Estimated by a model fitted to DFT

formula & functional & remark & work of separation [J/m²] \\
\hline
Bi$_3$Se$_4$ (0001)/polar orthorhombic ZrO$_2$ (100) & estimated r²SCAN+rVV10 & this method failed a lab check: work of separation & 0.3 \\
BaNbO$_3$ (100)/HoMg (100) & estimated r²SCAN+rVV10 & - & 2.8 \\
TaB$_2$ (10$\bar{1}$1)/Cu$_2$ZnGeSe$_4$ (101) & estimated r²SCAN+rVV10 & this method failed a lab check: work of separation & 1.3 \\
P6422 TaSi2(0001) on P-3m1 PdTe2(0001) & estimated r²SCAN+rVV10 & - & 1.5 \\
RbSmSe$_2$ (10$\bar{1}$4)/SnSe (100) [Pnma] & estimated r²SCAN+rVV10 & - & 0.5 \\
V$_2$AlC (0001)/Zn (0001) & estimated r²SCAN+rVV10 & - & 3.3 \\
Nb$_3$Au (100)/TiO$_2$ (112) [I4$_1$/amd] & estimated r²SCAN+rVV10 & this method failed a lab check: work of separation & 2.8 \\
Zr$_3$Ge (100)/CaZrO$_3$ (010) & estimated r²SCAN+rVV10 & this method failed a lab check: work of separation & 2.4 \\
Zn$_3$Mo$_2$O$_9$ (001)/Ga$_2$Te$_5$ (100) & estimated r²SCAN+rVV10 & - & 0.7 \\
Ga (010) deposited on SiC (110) (zinc blende type) & estimated r²SCAN+rVV10 & this method failed its lab check & 2.6 \\
Bi$_4$Se$_3$ (0001)/CuAlTe$_2$ (110) & estimated r²SCAN+rVV10 & this method failed a lab check: work of separation & 0.3 \\
ZnSiAs$_2$ (110)/InGaP$_2$ (112) [zincblende (110)] & estimated r²SCAN+rVV10 & - & 1.8 \\
Nb$_4$N$_5$ (001)/Ta$_3$Al$_2$C (100) & estimated r²SCAN+rVV10 & - & 3.6 \\
monoclinic Ga$_2$O$_3$ (100)/cubic GeTe (100) & estimated r²SCAN+rVV10 & - & 0.4 \\
CaGa$_4$O$_7$ (110)/Sb$_2$TeSe$_2$ (0001) & estimated r²SCAN+rVV10 & - & 0.4 \\
Ta (111)/Ti$_5$Al$_2$C$_3$ (0001) & estimated r²SCAN+rVV10 & - & 3.9 \\
Pt (001) deposited on bismite-structured Bi$_2$O$_3$ (010) & estimated r²SCAN+rVV10 & this method failed a lab check: a work of adhesion's change between two substrates & 1.2 \\
Cmcm TaB(010) on Pm-3m CsPbBr3(110) & estimated r²SCAN+rVV10 & this method failed a lab check: work of separation & 1.7 \\
WN (10$\bar{1}$0)/NaInS$_2$ (10$\bar{1}$1) & estimated r²SCAN+rVV10 & this method failed a lab check: work of separation & 0.3 \\
SiGe (110)/NdOCl (001) & estimated r²SCAN+rVV10 & - & 0.4 \\
Zn (0001) deposited on rock salt-structured NbC (001) & estimated r²SCAN+rVV10 & this method has passed no lab check, and failed one on pairs that react & 1.5 \\
Pnma TiSi(110) on Fm-3m ScS(100) & estimated r²SCAN+rVV10 & - & 1.3 \\
CoGe (110)/TaSe$_3$ (10$\bar{1}$) & estimated r²SCAN+rVV10 & - & 0.7 \\
InVO$_4$ (010)/MgPSe$_3$ (0001) & estimated r²SCAN+rVV10 & - & 0.2 \\